Estimates, from a fitted model

# ML-estimated formation energy [eV/atom]; ML-estimated shear modulus [gigapascals]; ML-estimated indentation hardness [HV]; ML-estimated thermal conductivity κ [W m⁻¹ K⁻¹]
Pnma NaCaH3, -0.49 27 161 4.7
Ca3TiGa6S14, -1.34 21 371 1.2
Na2Tc2PdO9, -1.54 16 287 1.9
FeAg2SnSe4, -0.31 15 157 0.72
AuRuO3, -0.66 52 854 6.6
Pd2Pb2, -0.36 25 196 32
Ca3AuCl9, -1.97 10 135 1.2
TlKTe2, -0.62 10 66 0.63
TcAs3, -0.27 80 820 6.1
Li5H7(S2O9)2, -1.67 17 164 1.4
In6BN3O6, -1.33 52 854 6.6
VAl2Ga, -0.28 90 299 10
Ca3Na5, -0.02 4.1 24.9 74
TaAlAs, -0.52 80 648 11
Cs2Se, -1.32 5.8 40.9 0.78
Cs3Bi1.12Sb0.88Br9, -1.32 7.3 58 0.24
Li2MnP2S7, -0.83 15 179 1.8
Ba3Mn2I6Cl4, -1.93 11 79 0.62
MgRe2, 0.05 77 825 25
Ni2CuAu, 0.00 55 264 90
Pd2Ge, -0.55 43 300 28
RhTl, -0.06 34 178 28
Sr4Mn3Ga2O12, -2.58 66 941 2.8
KHCl2, -1.53 8 26.7 1.7
K5MnBr7, -1.86 8 28.6 1.0
Ba6La8Nb2O23, -3.44 47 569 1.4
Li3WN3, -0.76 41 502 4.7
Na0.14La0.86TiO3, -3.52 70 977 2.2
CsTcO4, -1.78 7.7 138 1.5
Fm-3m W0.2B0.8H1.5, 0.00 18 342 8
NiHfF6, -3.34 31 332 3.3
NCl4, 0.05 4.3 52 1.5